# A fitted model's guesses (not simulated directly)

According to ML-r2SCAN + SOC, triclinic FrLiCl6 (P-1) has a spin-splitting strength α in the conduction band of 0.0000 eV Å. At the ML-r2SCAN + SOC level, monoclinic Rb6AuBr2I3 (C2/m) shows a spin-splitting strength α in the conduction band of 0.0000 eV Å.